rhombohedral Np2H4Br (R-3m) was studied in ML-r2SCAN shifted to the HSE06 gap, where its long-wavelength Δn equals 0.28.

Within ML-r2SCAN+rVV10 shifted to the HSE06 gap, tetragonal Fr4OsO4 (I4/m) is found to have a long-wavelength Δn of 0.151.

Within ML-r2SCAN+rVV10 shifted to the HSE06 gap, orthorhombic K2CuSb (Cmcm) is found to have a long-wavelength Δn of 0.41.

Within ML-r2SCAN+rVV10 shifted to the HSE06 gap, monoclinic CaSeO3 (P21/c) is found to have a long-wavelength Δn of 0.119.